Output of a DFT surrogate for known or invented materials.

Lu(RuO3)F in #11, oxygen vacancy defect, under the most favorable growth conditions for the defect by ML-r2SCAN with HSE06 band edges (remark: further charges may be stable) -> formation energy with Fermi level in mid gap 1.99 eV
In0.1875Al0.8125As0.6875P0.3125/In0.4375Al0.4375Ga0.125P on In0.375Al0.625As(001) by ML-HSE06+SOC (remark: this method failed a lab check) -> electron barrier from the first layer into the second -0.02 eV
GeN in #2, neutral germanium vacancy defect, Ge-rich regime by ML-DFT-r2SCAN -> formation energy 2.87 eV
InP/GaSb0.4375As0.5625 heterostructure, coherently strained to (001)-oriented InP by ML-HSE06+SOC (remark: this method failed a lab check) -> hole barrier from the first layer into the second -0.79 eV
Rh3Ge2Zn in #65 by ML-DFT-r2SCAN -> predicted band gap 0.00 eV
gold(I) fluoride in #141, fluorine vacancy defect by ML-DFT-HSE06 (remark: further charges may be stable) -> transition level above valence band (0/-1) 0.98 eV
intermetallic Ti2ScCo in #31 by ML-DFT-r2SCAN -> plasma frequency 1.94 eV
ScGa3 deposited on InGaP2(110) by ML-r2SCAN with HSE06 band edges (remark: this method failed a lab check) -> electron barrier 0.71 eV
InGaP2(100) [zincblende (110)] on Si3Ge(112) [diamond structure (110)] by ML-r2SCAN+rVV10 (remark: this method failed a lab check) -> work of separation 2.57 J/m²
ScV3O9 in P21/m, at 300 K by ML-DFT-r2SCAN -> isotopically pure lattice thermal conductivity 3.4 W/(m K)
ordered TiMg0.5Zn0.5 in #123 by ML-DFT-r2SCAN -> bulk modulus 87 GPa
RbNaHg4 in P6/mmm by ML-DFT-r2SCAN -> resistivity at 300 K 45.4 μΩ cm
a-Mg26.5Si9.1B5.2Al2.6O56.5 by ML-r2SCAN+rVV10 (remark: a learned potential made the glass) -> Young's modulus 107 GPa
In(101)–SrO-terminated SrTiO3(001) interface by ML-r2SCAN+rVV10 with HSE06 band edges -> electron barrier 0.54 eV
PdScO2F in #2 by ML-DFT-HSE06 -> electronic permittivity 4.68
calcium titanium niobium oxide Ca2TiNbO6 in #11 by ML-r2SCAN+U -> electron effective mass 1.09 m_e
a-SiAsS (atomic ratio Si:As:S = 6:11:83) by an ML model of a learned potential -> density 2.15 g/cm³
Zr3Al3C5(0001) on BaSrTi2O6(100) [perovskite (110)] by ML-r2SCAN+rVV10 (remark: this method failed a lab check) -> work of separation 2.05 J/m²
FrAsBrF3 in #12 by ML-DFT-HSE06 -> electronic permittivity 2.60
iron gallium boride Fe4Ga4B in #124, neutral boron vacancy defect, B-rich regime by ML-DFT-r2SCAN -> formation energy 0.44 eV
ordered Mg0.75Hg0.25S in #215, sodium interstitial by an ML model of the study of a defect (r2SCAN, against HSE06's band edges, with one trapped carrier's self-interaction removed) (remark: further charges may be stable) -> defect's formation energy in mid-gap, under the growth that favours it 0.66 eV
tin in molybdenum at 500 K by ML-DFT-r2SCAN -> free energy of segregation to grain boundaries -0.94 eV
Sr3Sc2Al23Ni12 in Cmcm by ML-DFT-r2SCAN -> plasma frequency 2.97 eV
SrHfO3/SrZr0.5Sn0.5O3 on Ca0.5Pb0.5Zr0.5Ge0.5O3(001) by an ML model of a dielectric-dependent hybrid+SOC (remark: this method failed a lab check) -> hole barrier from the first layer into the second 0.25 eV
C4H4CuN3O3 in #62 by ML-r2SCAN+rVV10 -> hole mass 6.0 m_e
a-FeCoB (atomic ratio Fe:Co:B = 51:24:25) by ML-DFT-r2SCAN (remark: a learned potential made the glass; the modulus is about 15% above a fully relaxed glass's) -> Young's modulus 190 GPa
hafnium molybdenum arsenide HfMoAs in #62 by ML-DFT-r2SCAN -> plasma frequency 3.15 eV
Sr2CaO3 in P-3m1, Fe on Ca's site by ML-DFT-HSE06 (remark: further charges may be stable) -> transition level above valence band (+1/0) 2.25 eV
Sc18Al3Si3Ru4 in P4/mmm by ML-DFT-r2SCAN -> plasma frequency 1.50 eV
intermetallic Pd2Au3Pt4In in #115 by ML-DFT-r2SCAN -> predicted band gap 0.00 eV
a-Si15.5W9.1Zr5.8O69.7 by ML-r2SCAN+rVV10 (remark: a learned potential made the glass) -> density 3.88 g/cm³
Ba3P3N7 in #13 by ML-DFT-r2SCAN (remark: without LO-TO splitting) -> highest zone-center phonon 1110 cm-1